{"formula": "Ag3Cu2Ga3", "sg": "P-1", "xc": "ML-r2SCAN meta-GGA", "reflectance (450 nm) [%]": 70}
{"formula": "monoclinic Nb2CoAs", "sg": "P21/m, #11", "xc": "ML-r2SCAN meta-GGA", "reflectance (450 nm) [%]": 52}